Compound, Symmetry, Case, Functional, Remark, Result
Ge2TeSe, R3m, "interstitial N, in the growth that favours it most", ML-r2SCAN+rVV10 with HSE06 band edges, further charges may be stable, formation energy ΔE_f with the Fermi level at the center of the bandgap 1.83 eV
cubic MnO(100) grown on hexagonal WS₂(0001), -, -, ML-r2SCAN+rVV10, this method failed a lab check, ideal work of separation (W_sep) 0.54 J/m^2
amorphous Si45Y29B26 oxynitride with 50% N, -, -, ML-r2SCAN+rVV10, a learned potential made the glass, modulus of elasticity in tension 118 GPa
Sr3AlSb3, Cmce, "O on Sb's site, in the growth that favours it most", ML-r2SCAN+rVV10 with HSE06 band edges, further charges may be stable, formation energy ΔE_f with the Fermi level at the center of the bandgap 1.94 eV
F-43m GaSb(110) on R-3m BaSiN2(01-12), -, -, ML-r2SCAN+rVV10 with HSE06 band edges, -, valence-band offset (film minus the substrate) 0.90 eV
Sr₃NiO₅, "P4/mmm, No. 123", -, ML-r²SCAN, -, estimated band gap E_g 0.00 eV
NaSb₀.₇₅Nb₀.₂₅O₃–SrTiO₃ heterointerface on BaHf₀.₂₅Ti₀.₇₅O₃(001), -, -, an ML model of a dielectric-dependent hybrid+SOC, this method failed a lab check, valence-band offset (first layer minus the second layer) -0.68 eV
AlAs0.9375P0.0625/Al0.5Ga0.5As on GaAs(110), -, -, ML-HSE06+SOC, this method failed a lab check, valence-band offset (first layer minus the second layer) -0.32 eV
amorphous 47SiO₂·27ZrO₂·26MgO, -, -, ML-r2SCAN+rVV10, a learned potential made the glass, density 3.42 g/cm³
Mg6Au5As, Immm, -, ML-r²SCAN, -, formation energy from the elements -0.54 eV per atom
rhombohedral Bi₂Te₃(0001) grown on cubic CuI(110), -, -, ML-r2SCAN+rVV10, this method failed a lab check, ideal work of separation (W_sep) 0.17 J/m^2
RbScF₄, "Cmcm, No. 63", -, ML-r²SCAN, -, average electron effective mass 2.66 m₀
barium in aluminum at 500 K, -, -, ML-r²SCAN, -, free energy of grain boundary segregation -2.25 eV
Zr₂Mo₃Re, "R3̄m, No. 166", -, ML-LDA, -, shear modulus μ 75 GPa
Cs₂ZnSnS₄(001), "Fddd, No. 70", from the bulk band edges, ML-HSE06, -, valence band maximum below the vacuum level 5.54 eV
K₅Au₃Hf₄O₁₂, "P6̄2m, No. 189", -, ML-r²SCAN, -, formation energy from the elements -2.45 eV per atom
Fe₂HfSi, "Cmcm, No. 63", -, ML-r²SCAN, -, shear modulus μ 93 GPa
Y₃Np₁₂Sb₃Te₄Se₂, "P2/m, No. 10", -, ML-r²SCAN, -, bulk elastic modulus 61 GPa
a-Ta₉Si₂₈Se₂₂S₄₁, -, -, ML-r²SCAN, a learned potential made the glass, ε(0) 6.40
amorphous 55.7SiO₂·30.7ZrO₂·13.6Al₂O₃, -, -, ML-r2SCAN with HSE06's shift, a learned potential made the glass; this method failed a lab check, estimated Tauc-plot optical bandgap 5.71 eV
Y₂SnTe(101), "I4₁/amd, No. 141", -, ML-r²SCAN, -, work function Φ 3.57 eV
tetragonal Mo₂N(001) on top of tetragonal SnO₂(110), -, -, ML-r2SCAN+rVV10 with HSE06 band edges, this method failed a lab check, Schottky barrier Φ_n -0.33 eV
Ti3Mo2C3N2, R-3m, -, ML-r²SCAN, -, estimated band gap E_g 0.00 eV
SbBiO₃ bilayer, -, -, ML-r2SCAN+rVV10, this method failed a lab check, work of adhesion (W_ad) 0.403 J/m^2
LaZr deposited on amorphous Al₂O₃, -, -, ML-r²SCAN, a learned potential made the glass, unrelaxed W_sep 2.88 J/m^2
Cu(111) coating on LaInO₃(100), -, -, ML-r2SCAN+rVV10 with HSE06 band edges, -, Schottky barrier Φ_n 1.58 eV
CsTl2IF2, P21/m, -, ML-r²SCAN, -, m_h* 1.67 m₀
FrNa₂SbSe₃(110), "P2₁3, No. 198", -, ML-r2SCAN+rVV10, -, valence band maximum below the vacuum level 4.44 eV
Y₅V₂H₆, "I4/mmm, No. 139", -, ML-r²SCAN, -, bulk elastic modulus 73 GPa
N₁₂H₁₀I₂, "C2/c, No. 15", -, ML-r2SCAN+rVV10, -, bulk elastic modulus 17.6 GPa
amorphous Sb73Sc27 oxynitride with 14% N, -, -, ML-r²SCAN, a learned potential made the glass, estimated bandgap with tail states 2.43 eV
amorphous Co69P19Nb5C7, -, -, ML-r²SCAN, a learned potential made the glass; the modulus is about 15% above a fully relaxed glass's, modulus of elasticity in tension 169 GPa